A fitted model's guesses for real and hypothetical materials (not simulated directly).

## Lu2MgS5 (P21, monoclinic)
ML-r2SCAN meta-GGA results
constant-volume specific heat capacity at 298 K: 0.343 J/(g K)

## Sc2ZnGaFePt (Cmcm, orthorhombic)
ML-r2SCAN meta-GGA results
12 component of the elastic stiffness tensor in Voigt notation: 83 GPa

## CrPd4Au (Cmmm, orthorhombic)
ML-r2SCAN meta-GGA results
reflectance at the dip: 55.6 %

## ordered In0.5Al0.5Sb(112) slab (P-4m2, tetragonal)
ML-r²SCAN+rVV10 results
estimated surface band gap: 0.88 eV

## Y6In2TeAs2Ru4 (I4/mmm)
ML-r2SCAN meta-GGA results
vibrational free energy F_vib at T = 1000 K: -436 meV/atom

## Sr4MgRe2O12 (R-3m)
ML-r2SCAN meta-GGA results
density: 6.56 g/cm3

## K2SiOSe2 (C2/m, monoclinic)
ML-r²SCAN + SOC results
conduction-band spin splitting: 0.0 meV

## K3Na3Pt2O8 (Aem2, orthorhombic)
ML-r2SCAN meta-GGA results
DOS at the Fermi level: 0.316 per eV per atom